Surrogate-model predictions

Formula & Theory & Remark & Separation work [J/m2] \\
\hline
film of RbLaO$_2$(10$\bar{1}$4) on TiO$_2$(110) (P4$_2$/mnm) & ML-predicted r2SCAN+rVV10 & - & 1.27 \\
film of Ti(10$\bar{1}$1) on InOF(100) & ML-predicted r2SCAN+rVV10 & this method failed a lab check: work of separation & 4.29 \\
film of VP(10$\bar{1}$0) on SrS$_2$(100) & ML-predicted r2SCAN+rVV10 & this method failed a lab check: work of separation & 0.89 \\
film of Re(10$\bar{1}$0) on PbCl$_2$(001) & ML-predicted r2SCAN+rVV10 & this method failed a lab check: work of separation & 1.11 \\